Estimated by a model fitted to DFT

diamond cubic elemental silicon [Fd-3m, #227], Zn(Si)–Pd(Si) by surrogate hybrid DFT (HSE06) (remark: shallow levels aren't counted) => E(0/-) - E_VBM 0.93 eV
monoclinic hafnium(IV) oxide [P21/c, #14], complex of the vanadium interstitial and a Ca substitutional on Hf by estimated hybrid DFT (HSE06) (remark: shallow levels aren't counted) => E(+/0) - E_VBM 3 eV
rutile tin(IV) oxide [P42/mnm, #136], H(i)–Si(Sn) by ML-predicted hybrid DFT (HSE06) (remark: shallow levels aren't counted) => E(2+/+) - E_VBM 0.01 eV
InGaZnO4 (indium gallium zinc oxide) [P2/m, #10], V(Zn)–Ge(In), ordered mixed crystal by ML-predicted hybrid DFT (HSE06) (remark: shallow levels aren't counted) => E(2+/-) - E_VBM 0.89 eV
ceria (ceric oxide) [Fm-3m, #225], Te(O)–Mg(Ce) by ML-estimated hybrid DFT (HSE06) (remark: shallow levels aren't counted) => E(6+/4+) - E_VBM 0.59 eV
hexagonal La2O3 [P-3m1], Ge on La's site next to W on La's site by ML-hybrid DFT (HSE06) (remark: shallow levels aren't counted) => E(2-/3-) - E_VBM 4.58 eV
wurtzite zinc monoxide [P63mc, #186], Se(O)–Ag(Zn) by surrogate hybrid DFT (HSE06) (remark: shallow levels aren't counted) => E(0/-) - E_VBM 1.47 eV
bixbyite diindium trioxide, Cr(i)–O(In) by ML-hybrid DFT (HSE06) (remark: shallow levels aren't counted) => E(3+/2+) - E_VBM 0.96 eV
c-boron nitride, Zr(B)–Mg(B) by ML-hybrid DFT (HSE06) (remark: shallow levels aren't counted) => E(+/0) - E_VBM 0.45 eV
4H-carborundum, Fe(Si)–Ag(C) by ML-estimated hybrid DFT (HSE06) (remark: shallow levels aren't counted) => E(2+/+) - E_VBM 0.18 eV
monoclinic zirconium(IV) oxide [P21/c, #14], Cu(Zr)–Ba(Zr) by ML-hybrid DFT (HSE06) (remark: shallow levels aren't counted) => E(3-/4-) - E_VBM 2.8 eV
ZrSiO4 [I41/amd], interstitial Cl next to interstitial Si by ML-predicted hybrid DFT (HSE06) (remark: shallow levels aren't counted) => E(-/3-) - E_VBM 6 eV
zinc-blende Si0.5Ge0.5, V(Si)–Bi(Si), ordered mixed crystal by estimated hybrid DFT (HSE06) (remark: shallow levels aren't counted) => E(+/0) - E_VBM 0.16 eV
diamond-cubic germanium, Li(i)–As(Ge) by ML-predicted hybrid DFT (HSE06) (remark: shallow levels aren't counted) => E(2+/0) - E_VBM 0.56 eV
CaF2 (calcium difluoride) [Fm-3m, #225], Ca(i)–N(F) by ML-estimated hybrid DFT (HSE06) (remark: shallow levels aren't counted) => E(3+/2+) - E_VBM 1.91 eV
wurtzite AlN [P63mc], Zn on Al's site next to interstitial Li by ML-hybrid DFT (HSE06) (remark: shallow levels aren't counted) => E(+/0) - E_VBM 0.29 eV
zinc-blende ZnSe, Co(i)–Si(Zn) by ML-hybrid DFT (HSE06) (remark: shallow levels aren't counted) => E(+/0) - E_VBM 2.31 eV
rutile titanium(IV) oxide [P42/mnm, #136], Nb(Ti)–Hf(Ti) by surrogate hybrid DFT (HSE06) (remark: shallow levels aren't counted) => E(+/0) - E_VBM 3.15 eV
corundum (aluminum(III) oxide), N(i)–Ca(Al) by ML-hybrid DFT (HSE06) (remark: shallow levels aren't counted) => E(0/-) - E_VBM 3.39 eV
2H-WS2 [P63/mmc], Ga on S's site next to Mo on W's site by ML-predicted hybrid DFT (HSE06) (remark: shallow levels aren't counted) => E(-/2-) - E_VBM 1.26 eV
2H-moly disulfide, Co(i)–V(S) by ML-predicted hybrid DFT (HSE06) (remark: shallow levels aren't counted) => E(0/-) - E_VBM 0.8 eV
alpha-quartz silicon(IV) oxide [P3221, #154], Fe(i)–F(O) by surrogate hybrid DFT (HSE06) (remark: shallow levels aren't counted) => E(+/0) - E_VBM 4.98 eV
wurtzite GaN [P63mc], La on Ga's site next to interstitial Ni by surrogate hybrid DFT (HSE06) (remark: shallow levels aren't counted) => E(+/0) - E_VBM 1.89 eV
β-gallium sesquioxide, Ti(Ga)–Mo(Ga) by ML-estimated hybrid DFT (HSE06) (remark: shallow levels aren't counted) => E(4+/3+) - E_VBM 1.04 eV
hafnon (hafnium(IV) silicate), Na(Hf)–Cu(Si) by estimated hybrid DFT (HSE06) (remark: shallow levels aren't counted) => E(2-/3-) - E_VBM 1.79 eV
zinc-blende GaAs [F-43m], F on As's site next to Li on Ga's site by ML-hybrid DFT (HSE06) (remark: shallow levels aren't counted) => E(0/2-) - E_VBM 1.25 eV
C [Fd-3m], Cl on C's site next to Mg on C's site by ML-hybrid DFT (HSE06) (remark: shallow levels aren't counted) => E(+/0) - E_VBM 2.72 eV
tetragonal tin(II) oxide, P(O)–Fe(Sn) by ML-predicted hybrid DFT (HSE06) (remark: shallow levels aren't counted) => E(+/0) - E_VBM 0.15 eV
ordered Hf0.5Zr0.5O2 [Pc, #7], Sb(Hf)–As(Hf), ordered mixed crystal by ML-predicted hybrid DFT (HSE06) (remark: shallow levels aren't counted) => E(0/2-) - E_VBM 4.03 eV
bixbyite scandium sesquioxide, H(i)–Sb(Sc) by surrogate hybrid DFT (HSE06) (remark: shallow levels aren't counted) => E(+/-) - E_VBM 3.92 eV
ZB indium monophosphide, Ga(P)–As(In) by estimated hybrid DFT (HSE06) (remark: shallow levels aren't counted) => E(0/-) - E_VBM 1.34 eV
Si2N2O [Cmc21], Fe on Si's site next to a vacancy of O by surrogate hybrid DFT (HSE06) (remark: shallow levels aren't counted) => E(0/-) - E_VBM 2.38 eV